Values estimated by a neural network (not first-principles results):

compound, symmetry, system, method, remark, result
Sr8BeNi7Sn24, P6mm, (10-10) surface, an ML model of the study of adsorption in HSE06+D4 (starting from r2SCAN's structures), -, adsorption energy of O by HSE06+D4 -0.61 eV
Ba1 Cu1 Te3 Y1, Cmcm, "neutral vacant Cu site, Cu-rich", ML-r2SCAN+rVV10, -, formation energy 0.32 eV
Ga0.375In0.625P/Ga0.75In0.25P heterostructure on a (001) AlAs0.8125Sb0.1875 substrate, -, -, ML-HSE06 with spin–orbit coupling, this method failed a lab check, electron barrier from the first layer into the second 0.17 eV
La20 Mn6 O2 Pd3 Pt9, Pmm2, -, ML-DFT-r2SCAN, -, plasma frequency 1.75 eV
Cr, Im-3m, dilute Ti solute, ML-DFT-r2SCAN, -, heat of solution from its element 0.39 eV
LaNiZn, P21/c, -, ML-DFT-r2SCAN, -, bulk modulus 67 GPa
Ag2 F6 Si1, C2/m, -, ML-r2SCAN+rVV10, without LO-TO splitting, highest zone-center phonon 743 cm-1
Sb1 U1, Pm-3m, -, ML-r2SCAN+rVV10, -, bulk modulus 78 GPa
As1 Cl1 S4 Te3, P6_3mc, -, ML-DFT-r2SCAN, -, formation energy -0.12 eV/atom
orthorhombic lanthanum gallate (110) contacted by fcc gold(111), -, -, ML-r2SCAN+rVV10 with HSE06 band edges, this method failed a lab check, electron barrier 2.61 eV
vanadium(110)–niobium pentoxide (110) interface, -, -, ML-r2SCAN+rVV10, this method failed a lab check, work of separation 3.12 J/m²
Co2 Ir3 La2, Amm2, (001)-oriented surface, ML-RPBE, -, adsorption energy of C by RPBE 1.43 eV
Fe1 Mg1 Sc2, Fm-3m, (331)-oriented surface, ML-r2SCAN+rVV10, -, surface energy 1.35 J/m2
amorphous GeSbTe (atomic ratio Ge:Sb:Te = 9:9:82), -, -, ML-r2SCAN+rVV10, a learned potential made the glass, formation energy 0.08 eV/atom
SrTi0.5Zr0.5O3/strontium titanate heterostructure on a (001) Ba0.5Ca0.5Hf0.75Ge0.25O3 substrate, -, -, an ML model of a dielectric-dependent hybrid with spin–orbit coupling, this method failed a lab check, electron barrier from the first layer into the second -0.70 eV
O6 Sr3 W1, R-3, O-site Cl, ML-DFT-HSE06, further charges may be stable, transition level above valence band (+1/0) 3.79 eV